Estimated by a model fitted to DFT

## hcp Er (101̄0) on rock-salt GdSb (100)
ML-r2SCAN+rVV10 results
ideal work of separation (W_sep): 2 J/m2

## Fm-3m HoTe(100) on Pm-3m SmRh(111)
ML-r2SCAN+rVV10 results
ideal work of separation (W_sep): 2 J/m2

## cubic PtSn₂ (110) on monoclinic Pd₇Se₂ (001)
ML-r2SCAN+rVV10 results
ideal work of separation (W_sep): 2.1 J/m2

## hexagonal NbSe₂ (0001) on cubic ZrB₁₂ (111)
ML-r2SCAN+rVV10 results
ideal work of separation (W_sep): 1.4 J/m2

## A15 Nb₃Au (110) on cubic HfO₂ (110)
ML-r2SCAN+rVV10 results
remark: this method failed a lab check: work of separation
ideal work of separation (W_sep): 2.8 J/m2

## hexagonal Ni₃N (112̄1) on hexagonal GaN (101̄0)
ML-r2SCAN+rVV10 results
remark: this method failed a lab check: work of separation
ideal work of separation (W_sep): 2.2 J/m2

## B2 TiTc (100) on cubic AgCl (100)
ML-r2SCAN+rVV10 results
remark: this method failed a lab check: work of separation
ideal work of separation (W_sep): 2.1 J/m2

## Fd-3m LaNi2(110) on Pm-3m PrB6(111)
ML-r2SCAN+rVV10 results
ideal work of separation (W_sep): 2.5 J/m2

## orthorhombic SrNbO₃ (100) on hexagonal PtSn (101̄0)
ML-r2SCAN+rVV10 results
ideal work of separation (W_sep): 1.7 J/m2

## cubic NbC (100) on CsCl-type PrHg (110)
ML-r2SCAN+rVV10 results
ideal work of separation (W_sep): 1.9 J/m2

## cubic Nb₃Al₂C (100) on bcc Ta (100)
ML-r2SCAN+rVV10 results
ideal work of separation (W_sep): 4.4 J/m2

## Pm-3m TiRe(111) on C2/c BiO2(111)
ML-r2SCAN+rVV10 results
remark: this method failed a lab check: work of separation
ideal work of separation (W_sep): 6.8 J/m2

## tetragonal NbPd₃ (101) on rhombohedral Ga₂O₃ (011̄2)
ML-r2SCAN+rVV10 results
remark: this method failed a lab check: work of separation
ideal work of separation (W_sep): 3.3 J/m2

## cubic ZrC (100) on cubic HfB₁₂ (100)
ML-r2SCAN+rVV10 results
ideal work of separation (W_sep): 3.3 J/m2

## Pm-3m NdCd(100) on Fd-3m Ge(100)
ML-r2SCAN+rVV10 results
remark: this method failed a lab check: work of separation
ideal work of separation (W_sep): 3.2 J/m2

## Fm-3m Ba2MgWO6(100) on P-1 Nb2Se9(001)
ML-r2SCAN+rVV10 results
ideal work of separation (W_sep): 0.6 J/m2

## Fm-3m LuS(100) on Pm-3n V3Si(110)
ML-r2SCAN+rVV10 results
ideal work of separation (W_sep): 2.3 J/m2

## hexagonal LaZn₅ (0001) on hexagonal MoTe₂ (0001)
ML-r2SCAN+rVV10 results
remark: this method failed a lab check: work of separation
ideal work of separation (W_sep): 0.7 J/m2

## Fm-3m Au(110) on Pm-3m SrTl(100)
ML-r2SCAN+rVV10 results
ideal work of separation (W_sep): 2.7 J/m2

## Co(0001) on AlF3(10−10) (rhombohedral trifluoride structure)
ML-r2SCAN+rVV10 results
remark: this method failed a lab check: a work of adhesion's change between two substrates
separation work: 0.7 J/m2

## hexagonal Ti₂AlC (0001) on orthorhombic SrBi₂Ta₂O₉ (110)
ML-r2SCAN+rVV10 results
remark: this method failed a lab check: work of separation
ideal work of separation (W_sep): 4.2 J/m2

## tetragonal Ti₅Te₄ (110) on tetragonal TaO₂ (110)
ML-r2SCAN+rVV10 results
ideal work of separation (W_sep): 1.3 J/m2

## cubic NbO (100) on 1T'-MoTe₂ (001)
ML-r2SCAN+rVV10 results
ideal work of separation (W_sep): 1.7 J/m2

## P42/mnm IrO2(101) on Pm-3m ScAl3(110)
ML-r2SCAN+rVV10 results
ideal work of separation (W_sep): 4.5 J/m2